Machine-learning estimates, not calculations

[ML-HSE06] HfZrO4 (space group Pc), single Y atom replacing Zr and Li substituting for Hf side by side, an ordered alloy: binding energy of the -2 complex = 0.36 eV
[ML-HSE06] zinc-blende BN, nearest-neighbour pair of the Na_B substitutional defect and Mg occupying one B site: energy released by the reaction Mg_B(-1) + Na_B(0) → Mg_B–Na_B(-1) = 1.21 eV
[estimated HSE06] 4H-SiC, substitutional N on the C site with an interstitial K atom as its nearest neighbour: binding energy (positive if they attract) (N_C(+1) + K_i(+1) + 2 e⁻ → N_C–K_i(0)) = 0.43 eV
[estimated HSE06] monoclinic HfO2, phosphorus substituting for oxygen paired with a cobalt atom at an interstitial site: binding energy (attraction positive) for P_O(0) + Co_i(+2) → P_O–Co_i(+2) = 1.18 eV
[estimated HSE06] C (space group Fd-3m), complex of a Cr_i interstitial and an extra, interstitial sodium atom: binding energy, neutral complex from neutral partners = 3.03 eV
[ML-estimated HSE06] α-Ge, N-on-Ge substitution immediately neighbouring substitutional P on the Ge site: binding energy of the complex formed via N_Ge(-1) + P_Ge(+1) → N_Ge–P_Ge(0) = 1.1 eV
[estimated HSE06] wurtzite GaN, 1NN complex of substitutional Zn on the Ga site with substitutional Ge on the Ga site: complex binding energy, Ge_Ga(+1) + Zn_Ga(-1) → Ge_Ga–Zn_Ga(0) = 0.52 eV
[surrogate HSE06] zinc-blende GaP, interstitial Cu next to interstitial N: binding energy at E_F = mid-gap = 1.17 eV